Surrogate-model predictions

TiAl(101)/Na$_3$P(10$\bar{1}$0) interface
functional: ML-predicted r2SCAN+rVV10
remark: this method failed a lab check: work of separation
work of interfacial separation: 1.13 J/m²

YAg(100)/Fe$_2$B(211) interface
functional: ML-predicted r2SCAN+rVV10
work of interfacial separation: 3.88 J/m²

Zr$_2$Si(101)/BeAl$_2$O$_4$(100) interface
functional: ML-predicted r2SCAN+rVV10
remark: this method failed a lab check: work of separation
work of interfacial separation: 2.43 J/m²

Ru(0001)/Nb$_3$Ge(111) interface
functional: ML-predicted r2SCAN+rVV10
work of interfacial separation: 4.49 J/m²

TaO$_2$(100)/TaB(001) interface
functional: ML-predicted r2SCAN+rVV10
work of interfacial separation: 2.42 J/m²

Pm-3m TiIr3(111) on Pm-3n V3Ge(100)
functional: ML-predicted r2SCAN+rVV10
work of interfacial separation: 5.09 J/m²

Yb(100)/Cu$_2$WS$_4$(001) interface
functional: ML-predicted r2SCAN+rVV10
remark: this method failed a lab check: work of separation
work of interfacial separation: 1.56 J/m²

ZnGeO$_3$(0001)/hexagonal CdSe(0001)B interface
functional: ML-predicted r2SCAN+rVV10
work of interfacial separation: 0.78 J/m²

LaMg$_3$(100)/K$_2$S$_3$(010) interface
functional: ML-predicted r2SCAN+rVV10
remark: this method failed a lab check: work of separation
work of interfacial separation: 2.78 J/m²

Ti$_2$AlN(0001)/NbAs(001) interface
functional: ML-predicted r2SCAN+rVV10
work of interfacial separation: 4.51 J/m²

Ce(001) on PbO(001) (litharge structure)
functional: ML-predicted r2SCAN+rVV10
remark: this method failed a lab check: a work of adhesion's change between two substrates
work of separation (WoS): 0.69 J/m²

Cr$_3$C$_2$(001)/Li(100) interface
functional: ML-predicted r2SCAN+rVV10
work of interfacial separation: 2.06 J/m²